Output of a DFT surrogate for materials that may not exist (not simulated directly):

- Ca3MgZn12Ir4O24 (P21, monoclinic): ML-PBEsol+U (remark: without LO-TO splitting) maximum zone-center phonon frequency (no LO-TO splitting) 679 cm⁻¹
- Tl2GeS4 (P-1, triclinic): ML-r²SCAN+rVV10 (remark: without LO-TO splitting) maximum zone-center phonon frequency (no LO-TO splitting) 438 cm⁻¹
- TlHf2V3O12 (R-3c, rhombohedral): ML-DFT (r2SCAN) (remark: without LO-TO splitting) maximum zone-center phonon frequency (no LO-TO splitting) 1015 cm⁻¹
- Cu2CdSnS4 (CCdTS) (Pmn21, orthorhombic): ML-r²SCAN+rVV10 (remark: without LO-TO splitting) maximum zone-center phonon frequency (no LO-TO splitting) 353 cm⁻¹
- Ga4As3P (P-43m, cubic): ML-r²SCAN+rVV10 (remark: without LO-TO splitting) maximum zone-center phonon frequency (no LO-TO splitting) 338 cm⁻¹
- Sb2Te3O12 (P21/c, monoclinic): ML-DFT (r2SCAN) (remark: without LO-TO splitting) maximum zone-center phonon frequency (no LO-TO splitting) 854 cm⁻¹
- LaBiGa2O6 (P63/mcm, hexagonal): ML-r²SCANh (remark: without LO-TO splitting) maximum zone-center phonon frequency (no LO-TO splitting) 716 cm⁻¹
- Cd3BeO4 (P-43m, cubic): ML-DFT (r2SCAN) (remark: without LO-TO splitting) maximum zone-center phonon frequency (no LO-TO splitting) 642 cm⁻¹